{"compound": "ZrH2Au3F14", "space_group": "Pnma", "system": "F/H site exchange, charge: 0", "method": "ML-r²SCAN+rVV10", "close anti-site pair energy [eV]": 2.3}
{"compound": "Pd2La3Sb3O14", "space_group": "R-3m", "system": "La/Pd site exchange, charge: 0", "method": "ML-r²SCAN+U", "close anti-site pair energy [eV]": 2.2}
{"compound": "Al2Ni2Si", "space_group": "Pmmn", "system": "Al/Si site exchange, charge: 0", "method": "ML-r2SCAN", "close anti-site pair energy [eV]": 0.2}
{"compound": "Th2CeO6", "space_group": "Immm", "system": "Th/Ce site exchange, charge: 0", "method": "ML-r2SCAN", "close anti-site pair energy [eV]": 0.0}
{"compound": "ordered MgTe0.2Se0.8", "space_group": "P-1", "system": "Te/Mg site exchange, charge: 0", "method": "ML-r²SCAN+rVV10", "close anti-site pair energy [eV]": 5.5}
{"compound": "BiSiS3", "space_group": "P-31m", "system": "Si and Bi on each other's sites, charge: 0", "method": "ML-r²SCAN+rVV10", "close anti-site pair energy [eV]": 2.4}
{"compound": "Zn2CoHf6", "space_group": "P4_2/n", "system": "Co/Zn site exchange, charge: 0", "method": "ML-r2SCAN", "close anti-site pair energy [eV]": 0.3}
{"compound": "Ti2ScLiO6", "space_group": "I4_122", "system": "Li/Ti site exchange, charge: 0", "method": "ML-r2SCAN", "close anti-site pair energy [eV]": 1.3}
{"compound": "Rh2ZrSb", "space_group": "P63/mmc", "system": "Rh and Sb on each other's sites, charge: 0", "method": "ML-r2SCAN", "close anti-site pair energy [eV]": 2.8}
{"compound": "ordered Ba1.5Sr1.5SiO5", "space_group": "P4/ncc", "system": "Si/Ba site exchange, charge: 0", "method": "ML-r2SCAN", "close anti-site pair energy [eV]": 6.9}
{"compound": "Mn2VSn", "space_group": "Fm-3m", "system": "Sn and V on each other's sites, charge: 0", "method": "ML-r2SCAN", "close anti-site pair energy [eV]": 0.6}
{"compound": "CaSiN2", "space_group": "P2_1/c", "system": "Si/Ca site exchange, charge: 0", "method": "ML-r2SCAN", "close anti-site pair energy [eV]": 6.0}
{"compound": "Cr3Ga2O12", "space_group": "Pbcn", "system": "Ga/Cr site exchange, charge: 0", "method": "ML-r2SCAN", "close anti-site pair energy [eV]": 3.4}
{"compound": "Fe2Ca2O5", "space_group": "Cmc2_1", "system": "Ca/Fe site exchange, charge: 0", "method": "ML-r2SCAN", "close anti-site pair energy [eV]": 2.1}
{"compound": "VP", "space_group": "P-6m2", "system": "V/P site exchange, charge: 0", "method": "ML-r2SCAN", "close anti-site pair energy [eV]": 6.6}
{"compound": "Pd8LaY3", "space_group": "R3m", "system": "La/Y site exchange, charge: 0", "method": "ML-r2SCAN", "close anti-site pair energy [eV]": -0.1}
{"compound": "IrTi3", "space_group": "P4/mmm", "system": "Ir/Ti site exchange, charge: 0", "method": "ML-r2SCAN", "close anti-site pair energy [eV]": 1.2}
{"compound": "NiTa3Se6", "space_group": "P-31c", "system": "Ni and Ta on each other's sites, charge: 0", "method": "ML-r2SCAN", "close anti-site pair energy [eV]": 2.0}
{"compound": "Cu2Ti", "space_group": "I4/mmm", "system": "Cu/Ti site exchange, charge: 0", "method": "ML-r2SCAN", "close anti-site pair energy [eV]": 1.7}
{"compound": "Co3Pt", "space_group": "Pm-3m", "system": "Co/Pt site exchange, charge: 0", "method": "ML-r2SCAN", "close anti-site pair energy [eV]": 0.4}
{"compound": "BiCu4InDyO7", "space_group": "P2_1", "system": "Dy/In site exchange, charge: 0", "method": "ML-r2SCAN", "close anti-site pair energy [eV]": 0.1}
{"compound": "RhPt9Ru3La3", "space_group": "Immm", "system": "Rh/La site exchange, charge: 0", "method": "ML-r2SCAN", "close anti-site pair energy [eV]": 2.8}
{"compound": "LaCuO3", "space_group": "R-3c", "system": "Cu and La on each other's sites, charge: 0", "method": "ML-r2SCAN", "close anti-site pair energy [eV]": 6.0}
{"compound": "V3CoSe6", "space_group": "P6_322", "system": "Co/V site exchange, charge: 0", "method": "ML-r2SCAN", "close anti-site pair energy [eV]": 0.9}